Rough figures, taken from calculations and perturbed at random.

The approximate r2SCAN value of the relative energy when substituting for Si in the bulk-like region of Si (main interface site = 0) for GaP on Si(001) with Mg incorporated on Si sites at the interface (at a coverage of 1.69 × 10¹⁴ atoms cm⁻²) is about 1.29 eV.
The E_bind (energy cost of separating the pair) for neutral defects obtained with approximate HSE06 for the fluorine-fluorine pair (F_O–F_O) in bixbyite O₃Sc₂ is about 0.48 eV.
For a film of cubic In₂O₃(100) on tetragonal AgYTe₂(001), approximate r²SCAN+rVV10 with HSE06 band edges gives the valence band discontinuity ΔE_v (positive if higher in In₂O₃) as -2.9 eV.
Next is Se in place of As or P at the interface of In0.5Al0.5As on InP(001) (1.43×10¹⁴ per cm²), where approximate r2SCAN puts the energy to move the impurity from the main interface site to the P site in the fourth atomic layer of InP at 0.03 eV.
For reference, the approximate r²SCAN with HSE06 band edges Φ_Bn for MoSi₂ on Si(110), with segregated Ag (remark: this method failed its lab check) is 0.86 eV.
The short answer is that the approximate HSE06 impurity energy at the interface relative to the Si interior for the Ge/Si(001) heterostructure with an interfacial Ge or Si atom replaced by N (at a coverage of 1.69 × 10¹⁴ atoms cm⁻²) (remark: another sort of site lies lower) is 0.0 eV.
